Machine-learning estimates, not calculations

ML-estimated r²SCAN+rVV10 gives NbN(100) (Fm-3m) on Sr2Ge(100) (Pnma) (remark: this method failed a lab check: work of separation) a separation work of 0.79 J m⁻².